Surrogate-model predictions (not simulated directly)

Ni12Al3Ge (P4/mmm) / ML-r²SCAN / reflectance at a wavelength of 650 nm 69 %
orthorhombic BaNi3Ge3 (Pmmn) / ML-r²SCAN / reflectance at a wavelength of 650 nm 58 %